Ta5B6 contact on BeTe(001) | ML-r²SCAN with HSE06 band edges (remark: this method failed a lab check) | n-type barrier height: 2.0 eV
ZrRuSi contact on Ge(001) | ML-r²SCAN with HSE06 band edges (remark: this method failed a lab check) | n-type barrier height: 0.5 eV
Ta2Ni on Si(001), with segregated In | ML-r²SCAN with HSE06 band edges (remark: this method failed a lab check) | n-type barrier height: 0.5 eV
NbO contact on Si(001) | ML-r²SCAN with HSE06 band edges (remark: this method failed a lab check) | n-type barrier height: 0.4 eV
Be2Fe on BeTe(001) | ML-r²SCAN with HSE06 band edges (remark: this method failed a lab check) | n-type barrier height: 1.8 eV
LaPt5 contact on BP(110) | ML-r²SCAN with HSE06 band edges (remark: this method failed a lab check) | n-type barrier height: 1.4 eV
PtIn2 contact on InAlAs2(110) | ML-r²SCAN with HSE06 band edges (remark: this method failed a lab check) | n-type barrier height: 0.7 eV
TiSe contact on AlGaN2(0001) | ML-r²SCAN with HSE06 band edges (remark: this method failed a lab check) | n-type barrier height: 0.7 eV
VPt2 contact on β-Ga2O3(001) | ML-r²SCAN with HSE06 band edges (remark: this method failed a lab check) | n-type barrier height: 0.4 eV
Ru2B3 contact on Ge(111) | ML-r²SCAN with HSE06 band edges (remark: this method failed a lab check) | n-type barrier height: 0.6 eV
YPt2 contact on CdTe(001) | ML-r²SCAN with HSE06 band edges (remark: this method failed a lab check) | n-type barrier height: 0.2 eV
Ca3Au contact on GaN(10-10) | ML-r²SCAN with HSE06 band edges (remark: this method failed a lab check) | n-type barrier height: 1.1 eV
CoSi on AlGaN2(000-1) | ML-r²SCAN with HSE06 band edges (remark: this method failed a lab check) | n-type barrier height: 0.7 eV
Ti5Ge3 contact on diamond(111) | ML-r²SCAN with HSE06 band edges (remark: this method failed a lab check) | n-type barrier height: 4.0 eV
HfNi2Si2 contact on β-Ga2O3(100) | ML-r²SCAN with HSE06 band edges (remark: this method failed a lab check) | n-type barrier height: 0.1 eV
Zr2Ga contact on diamond(001) | ML-r²SCAN with HSE06 band edges (remark: this method failed a lab check) | n-type barrier height: 3.9 eV
Y5Sn3 on Si(110) | ML-r²SCAN with HSE06 band edges (remark: this method failed a lab check) | n-type barrier height: 0.3 eV
Pt3Ga contact on diamond(111) | ML-r²SCAN with HSE06 band edges (remark: this method failed a lab check) | n-type barrier height: 4.4 eV
CoAl on ZnO(0001) | ML-r²SCAN with HSE06 band edges (remark: this method failed a lab check) | n-type barrier height: -0.8 eV
MgAu contact on ZnS(001) | ML-r²SCAN with HSE06 band edges (remark: this method failed a lab check) | n-type barrier height: 1.1 eV
Zr5Pb3 contact on Si(001), with interfacial Ir | ML-r²SCAN with HSE06 band edges (remark: this method failed a lab check) | n-type barrier height: 0.4 eV
HfH2 on AlN(000-1) | ML-r²SCAN with HSE06 band edges (remark: this method failed a lab check) | n-type barrier height: 2.4 eV
PdCoO2 contact on BAs(001) | ML-r²SCAN with HSE06 band edges (remark: this method failed a lab check) | n-type barrier height: 1.3 eV
Cu2As contact on c-BN(110) | ML-r²SCAN with HSE06 band edges (remark: this method failed a lab check) | n-type barrier height: 2.7 eV
Y2C contact on SiGe(110) | ML-r²SCAN with HSE06 band edges (remark: this method failed a lab check) | n-type barrier height: 0.6 eV
Sr contact on AlN(10-10) | ML-r²SCAN with HSE06 band edges (remark: this method failed a lab check) | n-type barrier height: 2.5 eV
MoB contact on CdS(10-10) | ML-r²SCAN with HSE06 band edges (remark: this method failed a lab check) | n-type barrier height: 0.2 eV
ScRh on Si(111) | ML-r²SCAN with HSE06 band edges (remark: this method failed a lab check) | n-type barrier height: 0.3 eV
Nb3In contact on 4H-SiC(000-1) | ML-r²SCAN with HSE06 band edges (remark: this method failed a lab check) | n-type barrier height: 1.8 eV
TiNi2Ga on β-Ga2O3(100) | ML-r²SCAN with HSE06 band edges (remark: this method failed a lab check) | n-type barrier height: 0.1 eV
YIr contact on ZnTe(001) | ML-r²SCAN with HSE06 band edges (remark: this method failed a lab check) | n-type barrier height: 0.8 eV
TaSi2 contact on F-terminated diamond(111) | ML-r²SCAN with HSE06 band edges (remark: this method failed a lab check) | n-type barrier height: 0.9 eV